Estimates from a network trained on simulations

Calculations on the (130) face of CsLi₂(OH)₃ in Cmcm (from the bulk band edges) with ML-HSE06 yield an ionization potential of 5.5 eV.

Calculations on the (112̄0) face of strontium beryllium oxide (SrBe₃O₄) in P6₃22 (from the bulk band edges) with ML-r²SCAN yield an ionization potential of 5.9 eV.

With ML-r²SCAN, we obtain for the (502̄) face of K₃(HSeO₄)(SeO₄) in P2₁/m (from the bulk band edges) an ionization potential of 7.0 eV.

With ML-HSE06, we obtain for the (102) face of strontium tin fluoride (Sr₃Sn₆F₂₆) in P4₂/mnm (from the bulk band edges) an ionization potential of 7.5 eV.